# Neural-network predictions for known or invented materials (not calculations)

With ML-r2SCAN, we obtain for Cu4 Pd5 V1(011) surface (No. 51) a γ_surf of 1.75 J m-2.

With ML-r²SCANh, we obtain for CsZr6(CN2)2F21 (C2/m) a predicted electronic band gap of 4.50 eV.

With ML-HSE06 with spin–orbit coupling, we obtain for In0.6875Ga0.3125As/In0.5Al0.5P on GaAs(001) (remark: this method failed a lab check) a valence band offset (In0.6875Ga0.3125As relative to In0.5Al0.5P) of 0.99 eV.

Calculations on tantalum substituting for hafnium (Ta_Hf) in hafnium oxide (HfO2) (No. 62) with ML-r²SCAN with HSE06 band edges (remark: further charges may be stable) yield an E(+1/0) - E_VBM of 4.27 eV.